{"formula": "Ce2TiCu6O12", "sg": "No. 1", "xc": "ML-r²SCAN", "largest atomic magnetic moment [μB]": 0.61}